Surrogate-model predictions for possibly hypothetical materials (not first-principles results):

We ran ML-r2SCAN+U on Lu2Sc2O7 in P1 and found that its mean phonon frequency is 349 cm-1. We ran ML-r²SCAN on BiTaS4 in Pnna and found that its mean phonon frequency is 197 cm-1. We ran ML-r2SCAN+U on CaPbTi2O6 in P42mc and found that its mean phonon frequency is 327 cm-1. When Mg3FeGe2O8 in P21 is calculated with ML-r2SCAN+U, the mean phonon frequency is 397 cm-1. We ran ML-r²SCAN on CaCuF5 in C2/c and found that its mean phonon frequency is 277 cm-1. When AgTcO4 in I41/a is calculated with ML-r²SCAN, the mean phonon frequency is 347 cm-1. We ran ML-r²SCAN on Hf4ON3 in Pm-3m and found that its mean phonon frequency is 296 cm-1. When HgGa4O7 in C2/c is calculated with ML-r²SCAN, the mean phonon frequency is 358 cm-1. When SnSi2Te6 in C2/c is calculated with ML-r²SCAN, the mean phonon frequency is 137 cm-1. We ran ML-r2SCAN+U+rVV10 on ScBr3 in C2/m and found that its mean phonon frequency is 136 cm-1. We ran ML-r2SCAN+rVV10 on ordered SnSe0.5Te0.5 in Pmn21 and found that its mean phonon frequency is 93 cm-1. We ran ML-r²SCAN on Sr2Ti3O8 in P63mc and found that its mean phonon frequency is 345 cm-1. When Sr4BiAsO in I4mm is calculated with ML-r2SCAN+rVV10, the mean phonon frequency is 136 cm-1. We ran ML-r2SCAN+rVV10 on Rb9Ba4Sr2Np3Se18 in I-4m2 and found that its mean phonon frequency is 100 cm-1. When CrTa2O6 in P-1 is calculated with ML-r2SCAN+U, the mean phonon frequency is 371 cm-1. We ran ML-r2SCAN+U on LaHfSbO6 in P312 and found that its mean phonon frequency is 348 cm-1.